Estimated by a model fitted to DFT

crystal; case; theory; result
baddeleyite-type HfO2; nearest-neighbour pair of substitutional Sr on the Hf site and the Li-on-Hf substitution; ML-HSE06; binding energy (positive if they attract) (Fermi level at mid-gap) -0.89 eV
4H-SiC; Mg on C's site next to Pd on Si's site; surrogate HSE06; neutral complex dissociation energy 2.38 eV